Properties predicted by machine learning (not first-principles results)

| formula | symmetry | method | remark | top zone-centre optical mode [cm-1] |
|---|---|---|---|---|
| ZrF4 | C2/c | ML-r2SCAN | without LO-TO splitting | 644 |
| Pd2P | I4/mmm | ML-r2SCAN | without LO-TO splitting | 338 |